A fitted model's guesses for known or invented materials (not calculations)

compound & symmetry & case & method & result \\
\hline
monoclinic Rb$_2$CdSbH & P2$_1$/m & - & ML-r²SCAN+rVV10 & distance to the next conduction band 0.16 eV \\
monoclinic Na$_2$BClO$_6$ & P2$_1$/c & - & ML-HSE06 & predicted least direct gap with spin-orbit coupling 6.99 eV \\
monoclinic Pb$_2$GdO$_4$ & C2 & - & ML-r2SCAN & largest longitudinal d 9.3 pC/N \\
rhombohedral Cd$_4$ZnO$_5$ & R3m & evaluated at temperature T = 300 K & ML-r²SCAN+U & lattice thermal conductivity (c) 4.9 W/(m K) \\
Ga2Mo3O12 & C2/c & - & ML-r²SCAN+U & largest atomic moment 0.73 μB \\
Mg2UO2(AsO4)2 & P-1 & (111) surface, from the bulk band edges & ML-r2SCAN & electron affinity 5.46 eV \\
rhombohedral Hf$_3$TaNi$_8$ & R3m & - & ML-r2SCAN & lowest plasma frequency 2.45 eV \\
monoclinic W$_2$SiS$_6$ & C2/c & - & ML-r²SCAN and r²SCAN+rVV10 & highest polar longitudinal frequency 553 cm-1 \\
ZrCo6F14 & R-3 & - & ML-r²SCAN+U & magnetisation 0.137 T \\
Na3BN2 & P42/mnm & - & ML-r²SCAN+rVV10 & cohesive energy 3.87 eV/atom \\
Ti2SnS2 & R-3m & - & ML-r²SCAN+rVV10 & permittivity at 633 nm (ε1) -0.8 \\
monoclinic MgGeO$_3$(110)/α-SnWO$_4$(010) stack & - & - & ML-r²SCAN+rVV10 & interface dipole 0.27 eV \\